These calculated values have been blurred a little, so none is exact

{"formula": "monoclinic HfO2", "sg": "P21/c", "case": "N_O-Sr_Hf pair", "xc": "approximate HSE06", "remark": "the host may rearrange around N_O(+3); the host may rearrange around Sr_Hf(0)", "charge-conserving binding energy for N_O(+3) + Sr_Hf(0) → N_O–Sr_Hf(+3) [eV]": 2.77}